Learned estimates of DFT results for known or invented materials (not calculations).

* Ni5Mo4Cr (R3): ML-r2SCAN meta-GGA C_abs/V of a small sphere in water (700–1350 nm) 2.94 μm²/μm³